Estimates for ideal, clean interfaces

| compound | functional | remark | work of separation [J/m²] |
|---|---|---|---|
| tetragonal HfO2 (100) grown on orthorhombic Ag2BaSnSe4 (001) | estimated r2SCAN+rVV10 | - | 0.65 |
| monoclinic YTaO4 (001) grown on α-Cr2O3 (01-12) | estimated r2SCAN+rVV10 | - | 2.38 |
| cubic ScAl3 (110) grown on monoclinic ZrS3 (001) | estimated r2SCAN+rVV10 | this method failed a lab check: work of separation | 1.77 |
| tetragonal CuAu (001) grown on L12 HfIr3 (111) | estimated r2SCAN+rVV10 | - | 4.15 |
| tetragonal Mo2B (211) grown on hexagonal NbSe2 (0001) | estimated r2SCAN+rVV10 | - | 2 |
| Fd-3m Bi2Ir2O7(110) on Fd-3m Lu2Sn2O7(110) | estimated r2SCAN+rVV10 | this method failed a lab check: work of separation | 2.68 |
| C15 YPt2 (110) grown on cubic BP (110) | estimated r2SCAN+rVV10 | this method failed a lab check: work of separation | 2.68 |
| Pbcn Mo2C(010) on P4/mbm RbAlF4(100) | estimated r2SCAN+rVV10 | this method failed a lab check: work of separation | 0.87 |
| InSe (0001) (P6_3/mmc) grown on trigonal La2O2S (0001) | estimated r2SCAN+rVV10 | - | 0.4 |
| tetragonal TaAs (001) grown on cubic SrO (100) | estimated r2SCAN+rVV10 | this method failed a lab check: work of separation | 0.84 |
| tetragonal NbPd3 (101) grown on tetragonal CuGaTe2 (110) | estimated r2SCAN+rVV10 | this method failed a lab check: work of separation | 2.47 |
| Pm-3m VRh3(111) on I4/mmm TiAl3(101) | estimated r2SCAN+rVV10 | - | 4.43 |
| orthorhombic AgCuS (010) grown on cubic Li2AgSb (110) | estimated r2SCAN+rVV10 | - | 1.08 |
| hexagonal WN (10-12) grown on Pu2C3-type Y2C3 (100) | estimated r2SCAN+rVV10 | - | 3.65 |
| B2 VTc (100) grown on tetragonal AgInSe2 (110) | estimated r2SCAN+rVV10 | this method failed a lab check: work of separation | 2.66 |
| Cmcm Hf3AlN(010) on P63/mmc MoSe2(0001) | estimated r2SCAN+rVV10 | this method failed a lab check: work of separation | 1.73 |
| tetragonal NbAs (001) grown on tetragonal WSi2 (001) | estimated r2SCAN+rVV10 | - | 4.49 |
| fluorite-type NiSi2 (110) covered by Al (111) | estimated r2SCAN+rVV10 | this method has passed no lab check, and failed one on pairs that react | 2.02 |
| cubic ScSe (100) grown on tetragonal SrO2 (001) | estimated r2SCAN+rVV10 | this method failed a lab check: work of separation | 2.11 |
| tetragonal BiOBr (001) grown on orthorhombic CaZrO3 (001) | estimated r2SCAN+rVV10 | - | 0.38 |
| cubic HoTl (111) grown on CsCl-type PrCd (111) | estimated r2SCAN+rVV10 | - | 2.43 |
| L21 Co2MnAl (100) grown on InSe (0001) (P6_3/mmc) | estimated r2SCAN+rVV10 | this method failed a lab check: work of separation | 1.28 |
| rhombohedral Sb (0001) grown on hexagonal Ni3N (10-11) | estimated r2SCAN+rVV10 | - | 2.55 |
| hexagonal Ru (10-10) grown on orthorhombic GeS (100) | estimated r2SCAN+rVV10 | this method failed a lab check: work of separation | 2.73 |